Estimated by a model fitted to DFT

Crystal & Method & Remark & Ideal work of separation [J/m^2] \\
\hline
CaZrO3(100)/Rb2S(110) & surrogate r2SCAN+rVV10 & - & 0.9 \\
LaCuO2(01-12)/HgF2(100) & surrogate r2SCAN+rVV10 & - & 1.5 \\
Au(110)/ZnTe(110) & surrogate r2SCAN+rVV10 & this method failed a lab check: work of separation & 1 \\
Fm-3m Yb(110) on I-42m Ag2BaGeS4(110) & surrogate r2SCAN+rVV10 & this method failed a lab check: work of separation & 2.2 \\